{"compound": "HfP2Se7", "space_group": "Fddd", "method": "ML-HSE06", "electronic part of the relative permittivity (ε_el)": 6.30}
{"compound": "1L-Sb2Te3/TiN (100)", "method": "ML-r²SCAN+rVV10", "unrelaxed W_sep [J m-2]": 0.70}
{"compound": "R3m MoS2(0001) on I41/a BaWO4(001)", "method": "ML-r²SCAN+rVV10 with HSE06 band edges", "barrier height for holes going from MoS2 to BaWO4 [eV]": 2.39}
{"compound": "GaAs0.3125Sb0.6875/InAs0.5P0.5 on InP(110)", "method": "ML-HSE06+SOC", "remark": "this method failed a lab check", "barrier height for electrons going from GaAs0.3125Sb0.6875 to InAs0.5P0.5 [eV]": -0.48}
{"compound": "CuNi2(AsO4)2", "space_group": "P21/c", "method": "ML-HSE06", "electronic part of the relative permittivity (ε_el)": 3.54}
{"compound": "Ga0.1875Al0.8125N/In0.125Al0.3125Ga0.5625N interface (substrate: GaN(0001))", "method": "ML-HSE06+SOC", "remark": "this method failed a lab check", "barrier height for holes going from Al0.8125Ga0.1875N to In0.125Al0.3125Ga0.5625N [eV]": -0.40}
{"compound": "1L-arsenene/Mg (0001)", "method": "ML-r²SCAN+rVV10 with HSE06 band edges", "remark": "this method failed a lab check", "electron injection barrier [eV]": 0.56}
{"compound": "amorphous Ta55As45 oxide", "method": "ML-r²SCAN", "remark": "a learned potential made the glass", "ΔE_form [eV per atom]": -2.48}
{"compound": "CaNiZr3O8", "space_group": "No. 166", "system": "(0001)-oriented surface", "method": "ML-RPBE", "adsorption energy of atomic hydrogen at the GGA-RPBE level [eV]": 0.65}
{"compound": "LaSc0.5Al0.5O3/NaNb0.5Ta0.5O3 interface (substrate: KNbO3(001))", "method": "an ML model of a dielectric-dependent hybrid+SOC", "remark": "this method failed a lab check", "barrier height for electrons going from LaAl0.5Sc0.5O3 to NaTa0.5Nb0.5O3 [eV]": -2.69}
{"compound": "CuCl(OK) in bilayer form", "method": "ML-r²SCAN+rVV10", "remark": "this method failed a lab check", "work of adhesion (W_ad) [J m-2]": 0.271}
{"compound": "SrTi2O5", "space_group": "P-1", "system": "(100) surface", "method": "ML-r²SCAN", "E_vac − E_VBM [eV]": 6.39}